| Compound | Theory | Valence offset (film less substrate) [eV] |
|---|---|---|
| cubic ScNiBi(110)/tetragonal CuGaSe2(101) stack | ML-r2SCAN+rVV10 with HSE06 band edges | 0.96 |
| cubic Ge(111)/tetragonal HfSiO4(110) stack | ML-r2SCAN+rVV10 with HSE06 band edges | 4.90 |